These notes report only estimates from a machine-learned model of what the named methods would give, not calculations or measurements. Some random noise has been added.

When an interface holding C at a coverage of 1/3 ML between Ta(110) and HfO2(110) (polar orthorhombic hafnia structure) (remark: this method failed a lab check: a work of adhesion's change between two substrates) is treated with ML-predicted r2SCAN+rVV10, the work of separation (relaxed, with the impurity staying on whichever surface gives the lower energy) is 1.8 J/m².
The ML-predicted r2SCAN impurity-modified work of separation for an overlayer of Tl(0001) on rock salt-type KBr(001) with 7.0e14 atoms/cm² of Cl at the buried interface (remark: not checked against measurements) is 0.2 J/m2.
In this work, the relaxed interfacial work of separation for an interface holding 4.9e14 Cl atoms per square centimetre between Sn(100) and TaN(110) (rock salt structure) (remark: this method has passed no lab check, and failed one on pairs that react) at the ML-predicted r2SCAN+rVV10 level is 0.3 J/m2.
The predicted film-substrate work of separation (including relaxation, with the impurity remaining on the surface where it is more stable) for the RuAl(110)-on-TiC(001) (rock salt structure) interface carrying S at an areal density of 9.4 nm^-2 (remark: not checked against measurements), using ML-predicted r2SCAN, is 0.1 J/m2.
For the relaxed work of separation for Pb(111) deposited over O at a dose of 4.9e14 cm^-2 on Pb-ended tetragonal perovskite-type PbTiO3(100) (remark: this method failed a lab check: a work of adhesion's change between two substrates), the ML-predicted r2SCAN+rVV10 value is about 0.72 J/m².
This section concerns NiAl(110) deposited over S at 13.0 atoms per nm² on WB(112) (α-MoB structure) (remark: this method has passed no lab check, and failed one on pairs that react), whose interfacial work of separation (both surfaces relaxed, impurity retained by the one that binds it more strongly) in ML-predicted r2SCAN+rVV10 is 2.25 J/m2.
The short answer is that the ML-predicted r2SCAN+rVV10 relaxed work of separation (cost per unit area of detaching the film, with the impurity on the more favourable face) for the interface between Cr(110) and La2O3(0001) (A-type sesquioxide structure) containing N at a coverage of 0.67 ML (remark: this method failed a lab check: a work of adhesion's change between two substrates) is 1.35 J/m2.
ML-predicted r2SCAN+rVV10 puts the work of separation (relaxed separated slabs minus the joined interface, per unit area, with the impurity on its preferred side) for the interface between Mo(110) and TiN(110) (rock salt structure) containing Al at a dose of 6.6e14 cm^-2 (remark: this method has passed no lab check, and failed one on pairs that react) at about 3.4 J/m2.
The short answer is that the ML-predicted r2SCAN+rVV10 relaxed film-substrate work of separation for the Ag(111)/Ta-ended TaN(10-11) (tungsten carbide structure) junction incorporating 10.7 atoms of C per square nanometre (remark: this method has passed no lab check, and failed one on pairs that react) is 2.07 J/m².
Evaluating the relaxed adhesion energy (work per area to split the interface, minimized over which surface keeps the impurity) for a layer of Cd(0001) on a substrate of B-ended aluminium diboride-type AlB2(0001) with an amount of Si equivalent to 0.86 ML sandwiched between them (remark: not checked against measurements) with ML-predicted r2SCAN gives about 0.6 J/m2.
The entry for the Cu(111)/ilmenite-type ZnTiO3(0001) stack with O at a dose of 9.0e14 cm^-2 between the layers (remark: not checked against measurements) records the ML-predicted r2SCAN interfacial work of separation as 0.9 J/m2.
Entry for the Sb(0001)/ζ-Fe2N-type W2C(111) junction incorporating 1.0e15 atoms/cm² of B (remark: this method has passed no lab check, and failed one on pairs that react): ML-predicted r2SCAN+rVV10 relaxed work of adhesion = 1.2 J/m².
If you need the relaxed separation energy per unit area for the Al(001)/LiF(001) (rock salt structure) boundary decorated with Cl at a coverage of 1 ML (remark: this method failed a lab check: a work of adhesion's change between two substrates), ML-predicted r2SCAN+rVV10 gives about 0.5 J/m².
This section concerns the TiAl(101)/delafossite-type PtCoO2(01-12) interface after the addition of H at 13.8 atoms per nm² (remark: not checked against measurements), whose work of separation after relaxation in ML-predicted r2SCAN is 1.5 J/m2.
For reference, the ML-predicted r2SCAN+rVV10 relaxed separation work (lower of the values for leaving the impurity on the film or on the substrate) for RuAl(110) in contact with SrHfO3(001) (orthorhombic perovskite structure) across an interface containing 12.8 Al atoms per square nanometre (remark: this method failed a lab check: a work of adhesion's change between two substrates) is 2.0 J/m².
